Estimated by a model fitted to DFT

1. cubic ZnTe(110)/cubic La2Zr2O7(110) interface: surrogate r²SCAN+rVV10 separation work 0.48 J/m2